Estimated by a model fitted to DFT

## film of tetragonal AlInP2 (100) [zincblende (110)] on fluorite CaF2 (110)
ML-predicted r2SCAN+rVV10 results
work of separation (WoS): 1.2 J/m^2

## film of tetragonal WB (001) on TiSi2 (010) (Cmcm)
ML-predicted r2SCAN+rVV10 results
work of separation (WoS): 4.1 J/m^2

## Fm-3m K2PdCl6(110) on P42/mnm SnO2(110)
ML-predicted r2SCAN+rVV10 results
work of separation (WoS): 0.5 J/m^2

## film of orthorhombic RuAs2 (101) on cubic NaCl (100)
ML-predicted r2SCAN+rVV10 results
work of separation (WoS): 0.3 J/m^2